Surrogate-model predictions

The P_Zr–Ga_Zr pair in monoclinic ZrO2 in P2_1/c was studied in ML-HSE06 (remark: shallow levels aren't counted), where its trap level Et − Ev (+2/+1) equals 0.53 eV.
The Vac_Zr–Ge_Hf pair in monoclinic ZrHfO4 in Pc (an ordered alloy) was studied in surrogate HSE06 (remark: shallow levels aren't counted), where its trap level Et − Ev (−2/−4) equals 1.91 eV.
The Na_Si–Ga_Si pair in sinoite (Si2N2O) was studied in surrogate HSE06 (remark: shallow levels aren't counted), where its trap level Et − Ev (+1/0) equals 0.61 eV.
Within ML-predicted HSE06, Al on Si's site next to As on O's site in ZrSiO4 in I41/amd (remark: shallow levels aren't counted) is found to have a trap level Et − Ev (+2/+1) of 2.28 eV.
The Zn_Mo–Se_S pair in 2H-MoS2 was studied in ML-predicted HSE06 (remark: shallow levels aren't counted), where its trap level Et − Ev (−1/−2) equals 0.67 eV.
The Mn_i–Ga_i pair in β-Ga2O3 was studied in ML-estimated HSE06 (remark: shallow levels aren't counted), where its trap level Et − Ev (+4/+3) equals 2.45 eV.
The Cr_i–Be_Si pair in 4H-SiC in P6_3mc was studied in estimated HSE06 (remark: shallow levels aren't counted), where its trap level Et − Ev (+1/0) equals 0.53 eV.
The Hf_Ga–Ge_Ga pair in GaN was studied in estimated HSE06 (remark: shallow levels aren't counted), where its trap level Et − Ev (+2/0) equals 3.19 eV.
Within surrogate HSE06, Sn on Mg's site next to interstitial H in MgO in Fm-3m (remark: shallow levels aren't counted) is found to have an acceptor ionization energy (0/−1) of 5.22 eV.
Within ML-HSE06, the Vac_O–Si_Sn pair in rutile SnO2 in P4_2/mnm (remark: shallow levels aren't counted) is found to have a trap level Et − Ev (+1/0) of 2.8 eV.
Within estimated HSE06, the Vac_Te–O_Te pair in CdTe (remark: shallow levels aren't counted) is found to have a trap level Et − Ev (+2/0) of 1.07 eV.
Ge on La's site next to P on La's site in hexagonal La2O3 in P-3m1 was studied in estimated HSE06 (remark: shallow levels aren't counted), where its trap level Et − Ev (+3/+1) equals 3.19 eV.